None of the values below was calculated or measured; each is a machine-learned estimate of what the named method would yield. Some random noise has been added.

For a system consisting of the chromium-vacancy pair (Cr_Al–V_As) in aluminum arsenide (AlAs), the surrogate hybrid DFT (HSE06) binding energy (positive if they attract) (between neutral defects) is about 0.51 eV.
This section concerns an extra O atom between lattice sites at an interface site in the Mo3Si (A15)/Ge(001) stack (remark: an idealized interface), whose energy of segregation (dopant at the optimal interface site minus dopant in the semiconductor) in surrogate DFT (r2SCAN) is -0.70 eV.
For an In_Si-Sc_Si pair in Si-I, the binding energy Eb (neutral pair from neutral constituents, isolated defects minus complex) expected from surrogate hybrid DFT (HSE06) is 0.51 eV.
Note on Li on Cd's site next to interstitial B in zinc-blende CdTe (F-43m): binding energy (positive if they attract) (between neutral defects) with surrogate hybrid DFT (HSE06) is 1.9 eV.
Going by surrogate DFT (r2SCAN), the interfacial segregation energy for S on a host lattice site at the interface of Ge(110) with an overlayer of Hf5Si3 (remark: an idealized interface) should be -4.2 eV.
Density functional theory with surrogate hybrid DFT (HSE06) puts the binding energy (positive if they attract) (between neutral defects) for an In–Ag defect pair (In_Si–Ag_Si) in diamond cubic Si at about 0.6 eV.
The work of separation (relaxed, with the impurity staying on whichever surface gives the lower energy) for Ta2C(01-11) (anti-CdI2 structure) coated with Ba(110), with 1.1e15 Cl atoms per square centimetre at the boundary (remark: not checked against measurements), according to surrogate DFT (r2SCAN), is 0.2 J/m2.
In surrogate hybrid DFT (HSE06), the cluster binding energy (isolated neutral vacancy and dopants minus the neutral cluster) associated with a vacancy whose nearest neighbours include two Se and one As in diamond cubic Si (Fd$\bar{3}$m, cubic) is about 7.5 eV.
The short answer is that the surrogate DFT (r2SCAN) segregation energy (negative when the best interface site is more stable than a site inside the semiconductor) for O at an interstitial site placed at the Nb-on-SiGe(110) interface (remark: an idealized interface) is about -1.2 eV.
With exchange and correlation described by surrogate DFT (r2SCAN), the interfacial work of separation (both surfaces relaxed, impurity retained by the one that binds it more strongly) for the interface between Pt(111) and RuO2(110) (rutile structure) containing F at 0.75 monolayer coverage (remark: not checked against measurements) is about 0.98 J/m2.
[surrogate hybrid DFT (HSE06)] The association energy (neutral pair from neutral constituents, energy released on pairing) for the C-Fe pair ($\mathrm{C_{Si}}$–$\mathrm{Fe_{i}}$) in zinc-blende Si$_{0.5}$Ge$_{0.5}$ (an ordered alloy) is 0.58 eV.
Here the interface segregation energy for interstitial O where Mo3Ge (A15) meets Si(111) (remark: an idealized interface) is given by surrogate DFT (r2SCAN) as -0.16 eV.
System: a molybdenum–zirconium defect pair (Mo_Ge–Zr_i) in Ge; functional: surrogate hybrid DFT (HSE06); binding energy (positive = bound) for neutral pair from neutral constituents: 1.9 eV.
Turning to the (Cr_Si–Mg_Zr) defect complex in tetragonal ZrSiO4 (I41/amd, #141), the surrogate hybrid DFT (HSE06) binding energy of the complex (neutral pair from neutral constituents, positive means attraction) amounts to 3.0 eV.
We consider interstitial Au next to interstitial Pt in cubic Y2O3 (Ia-3), for which the surrogate hybrid DFT (HSE06) binding energy (positive if they attract) (between neutral defects) is about 3.92 eV.
Using surrogate hybrid DFT (HSE06), we find that the binding energy (positive if they attract) (between neutral defects) for an Ag–Pt defect pair (Ag_i–Pt_i) in beta-Ga2O3 (C2/m) is 0.98 eV.
